Surrogate-model predictions for real and hypothetical materials (not first-principles results)

Calculations on a Hᵢ center in AgCu₂PSe₄ in I4̄2m, #121 (in the growth that favours it most) with ML-r2SCAN with HSE06 band edges (remark: further charges may be stable) yield a formation energy for E_F in the middle of the band gap of 1.7 eV.
Calculations on a Li_Be center in Be₄BO₄N in R3m, #160 with an ML model of the study of a defect (r2SCAN, against HSE06's band edges, with one trapped carrier's self-interaction removed) (remark: further charges may be stable) yield a formation energy of the defect with the Fermi level at mid-gap, under growth conditions that favour it of -0.8 eV.
With ML-r2SCAN+rVV10 with HSE06 band edges, we obtain for a Ga_Rb center in La₂RbGaSe₅ in Cmc2₁, #36 (in the growth that favours it most) (remark: further charges may be stable) a formation energy for E_F in the middle of the band gap of 1.5 eV.
With ML-r2SCAN with HSE06 band edges, we obtain for La on Ba's site in Ba2ZrO4 in I4/mmm (in the growth that favours it most) (remark: further charges may be stable) a formation energy for E_F in the middle of the band gap of -1.3 eV.
With ML-r2SCAN+rVV10 with HSE06 band edges, we obtain for a Si_B center in Cs₂KBAs₂ in I4̄, #82 (in the growth that favours it most) (remark: further charges may be stable) a formation energy for E_F in the middle of the band gap of 1.5 eV.
Calculations on a Pb_Mn center in ZnMn₄S₅ in I4̄m2, #119 (in the growth that favours it most) with ML-r2SCAN with HSE06 band edges (remark: further charges may be stable) yield a formation energy for E_F in the middle of the band gap of 0.9 eV.
Calculations on a Sb_Zn center in CuZn₂GaTe₄ in I4̄2m, #121 with an ML model of the study of a defect (r2SCAN, against HSE06's band edges) (remark: further charges may be stable) yield a formation energy of the defect with the Fermi level at mid-gap, under growth conditions that favour it of 1.6 eV.
Calculations on a Ti_Ge center in Ge₃N₄ in Fd3̄m, #227 (in the growth that favours it most) with ML-r2SCAN with HSE06 band edges (remark: further charges may be stable) yield a formation energy for E_F in the middle of the band gap of 1.1 eV.
Calculations on a Cu_Al center in AgCd₂AlSe₄ in I4̄2m, #121 (in the growth that favours it most) with ML-r2SCAN with HSE06 band edges (remark: further charges may be stable) yield a formation energy for E_F in the middle of the band gap of 0.9 eV.
With an ML model of the study of a defect (r2SCAN+rVV10, against HSE06's band edges, with one trapped carrier's self-interaction removed), we obtain for Ni on Ti's site in RbTiO(NO3)3 in P21/c (remark: further charges may be stable) a formation energy of the defect with the Fermi level at mid-gap, under growth conditions that favour it of 1.7 eV.
Calculations on a V_S center in Mn₉Ga₈S₂₀ in P3m1, #156 (in the growth that favours it most) with ML-r2SCAN+rVV10 with HSE06 band edges (remark: further charges may be stable) yield a formation energy for E_F in the middle of the band gap of 1.0 eV.
With ML-r2SCAN+rVV10 with HSE06 band edges, we obtain for a V_Br center in Nb₃Ru₂S₆Br₁₂ in C2/m, #12 (in the growth that favours it most) (remark: further charges may be stable) a formation energy for E_F in the middle of the band gap of 1.4 eV.
With ML-r2SCAN with HSE06 band edges, we obtain for Tb on Ca's site in CaSi(BO3)2 in R-3 (in the growth that favours it most) (remark: further charges may be stable) a formation energy for E_F in the middle of the band gap of 0.1 eV.
Calculations on Si on Ga's site in GaAlN2 in Pmc21 (in the growth that favours it most) with ML-r2SCAN with HSE06 band edges (remark: further charges may be stable) yield a formation energy for E_F in the middle of the band gap of -0.4 eV.
Calculations on a V_In center in ZnIn₂Se₂S₂ in P1, #1 (in the growth that favours it most) with ML-r2SCAN+rVV10 with HSE06 band edges (remark: further charges may be stable) yield a formation energy for E_F in the middle of the band gap of 2.7 eV.
With ML-r2SCAN+rVV10 with HSE06 band edges, we obtain for a Mg_In center in In₂O₃ in Cc, #9 (in the growth that favours it most) (remark: further charges may be stable) a formation energy for E_F in the middle of the band gap of 1.7 eV.